Machine-learning estimates, not calculations

compound	space group	system	method	remark	result
4H-silicon carbide	-	nickel–beryllium complex (Ni_{i}–Be_{Si})	estimated HSE06	shallow levels aren't counted	(-/2-) charge transition level above the VBM 2.23 eV
α-quartz silica	P3221	lithium–sodium complex (Li_{i}–Na_{Si})	surrogate HSE06	shallow levels aren't counted	(2+/+) charge transition level above the VBM 0.34 eV